Properties predicted by machine learning (not simulated directly).

scheelite-type SrZnF4 / ML-r²SCAN+rVV10 / isotopically pure average lattice thermal conductivity at 300 K (r2SCAN, BTE): 1.8 W/m-K
trigonal Ca3ScV2IrO11 (P312), temperature: 300 K / ML-r²SCAN / κL (isotopically pure): 2.7 W/m-K
AcMgPuO6 (P312), at 300 K / ML-r²SCAN+U / κL (isotopically pure): 4 W/m-K
Ca2SiSnP4 (C2/c), temperature: 300 / ML-r²SCAN / isotopically pure average lattice thermal conductivity at 300 K (r2SCAN, BTE): 1.4 W/m-K
monoclinic La3PO3 (C2/m), temperature: 300 K / ML-r²SCAN / κL (isotopically pure): 2.7 W/m-K
monoclinic Bi2NiZrO6 (P21/c), temperature: 300 K / ML-r²SCAN+U / κL (isotopically pure): 1.8 W/m-K
tetragonal RbCdSiF7 (P-4n2), temperature: 300 K / ML-r²SCAN / κL (isotopically pure): 0.9 W/m-K
orthorhombic B5As3Se3 (Pmm2) / ML-r²SCAN / isotopically pure average lattice thermal conductivity at 300 K (r2SCAN, BTE): 97 W/m-K
monoclinic K9SrAgSb4S12 (C2), temperature: 300 K / ML-r²SCAN / κL (isotopically pure): 0.5 W/m-K
orthorhombic ordered Mg0.75Zn0.25O (Pmn21), temperature: 300 / ML-r²SCAN / isotopically pure average lattice thermal conductivity at 300 K (r2SCAN, BTE): 36 W/m-K
Ga8O5(ScO4)(ScO3)3 (Cm) / ML-r²SCAN / isotopically pure average lattice thermal conductivity at 300 K (r2SCAN, BTE): 7 W/m-K
orthorhombic NaCrTeS (I212121), temperature: 300 K / ML-r²SCAN / κL (isotopically pure): 2.2 W/m-K
trigonal MgSi11C11 (P3m1), temperature: 300 / ML-r²SCAN / isotopically pure average lattice thermal conductivity at 300 K (r2SCAN, BTE): 149 W/m-K
triclinic BaSr3Mn2Sb3F3 (P1), temperature: 300 K / ML-r²SCAN+rVV10 / κL (isotopically pure): 2.1 W/m-K
monoclinic Ca2CdHg3Te6 (P2) / ML-r²SCAN / isotopically pure average lattice thermal conductivity at 300 K (r2SCAN, BTE): 0.3 W/m-K
rhombohedral TlScSe2 (R-3m), temperature: 300 K / ML-r²SCAN / κL (isotopically pure): 1.6 W/m-K
cubic Na3TaSe4 (P-43m), temperature: 300 / ML-r²SCAN+rVV10 / isotopically pure average lattice thermal conductivity at 300 K (r2SCAN, BTE): 0.6 W/m-K
HgCdTe2 (R3m), at 300 K / ML-r²SCAN+rVV10 / κL (isotopically pure): 1.0 W/m-K
CoCuO2 (P63/mmc), at 300 K / ML-r²SCAN+U / κL (isotopically pure): 125 W/m-K
orthorhombic PtAuAsS2 (Cmc21), temperature: 300 K / ML-r²SCAN+rVV10 / κL (isotopically pure): 11 W/m-K
rhombohedral BaPd(PO4)2 (R-3) / ML-r²SCAN+rVV10 / isotopically pure average lattice thermal conductivity at 300 K (r2SCAN, BTE): 5 W/m-K
monoclinic SrCa2ZnCd2P4 (C2/c), temperature: 300 K / ML-r²SCAN+rVV10 / κL (isotopically pure): 2.2 W/m-K
Al2FeCoO5 (Fd-3m), at 300 K / ML-r²SCAN+U / κL (isotopically pure): 20 W/m-K
monoclinic Sr7Cu3BiO6F11 (P21), temperature: 300 K / ML-r²SCAN / κL (isotopically pure): 1.5 W/m-K